Rough figures, taken from calculations and perturbed at random.

For the hole barrier from the first layer into the second of the InP/In0.5Al0.375Ga0.125As interface on a (001) InP substrate, approximate HSE06 + spin-orbit coupling yields -0.4 eV.
In approximate r2SCAN meta-GGA, the lowest energy found relative to the nearest pair (charge -1, 4.54 Å apart) associated with Zr incorporated on the Hf sublattice adjacent to Al incorporated on the Hf sublattice (ZrHf–AlHf) in monoclinic hafnium(IV) oxide is 0.1 eV.
Method: approximate r2SCAN meta-GGA; property: segregation energy per defect; structure: a Σ11(332) grain boundary in Ir with substitutional Cl at both the loose and tight sites; value: -2.82 eV.
Here the binding energy (positive if they attract) (between neutral defects) for a vacant Y site adjacent to Zr incorporated on the Y sublattice (VY–ZrY) in cubic yttrium sesquioxide is given by approximate HSE06 hybrid DFT as about 3.69 eV.
If you need the binding energy (positive if they attract) (Fermi level at the valence band's top) for N incorporated on the O sublattice adjacent to In incorporated on the Sn sublattice (NO–InSn) in rutile tin(IV) oxide (P4_2/mnm, No. 136) (remark: In_Sn–N_O(+4) may not be converged; N_O(+5) can rearrange into a lower defect; N_O(+5) may not be converged; the host may rearrange around N_O(+5)), approximate HSE06 hybrid DFT gives 2.9 eV.
For the segregation energy (from the interior of Si0.5Ge0.5) of P in place of Ge or Si at the interface of Si0.5Ge0.5 on Ge(001) (1.55×10¹⁴ per cm²) (remark: the alloy is an ordered stand-in), approximate HSE06 hybrid DFT yields about 0.06 eV.
Checked the approximate HSE06 hybrid DFT binding energy (positive if they attract) (between neutral defects) for a vacant B site adjacent to C incorporated on the B sublattice (VB–CB) in hexagonal boron nitride (remark: v_B can rearrange into a lower defect) and got 3.66 eV.
Note on vanadium hopping between interstitial positions in α-quartz silicon(IV) oxide (+2 charge state, unpaired electrons: 3): migration barrier (along [0 0 1]) with approximate r2SCAN meta-GGA is about 0.39 eV.
Estimated binding energy (positive if they attract) (between neutral defects) for Mg incorporated on the Ga sublattice adjacent to Li incorporated on the Ga sublattice (MgGa–LiGa) in gallium mononitride (remark: the host may rearrange around Li_Ga–Mg_Ga(0)) (approximate HSE06 hybrid DFT): 0.95 eV.
The conduction offset (film less substrate) that approximate r2SCAN+rVV10 with HSE06 band edges assigns to P-4m2 AlGaAs2(001) [zincblende (100)] on Fd-3m C(100) is -3.24 eV.
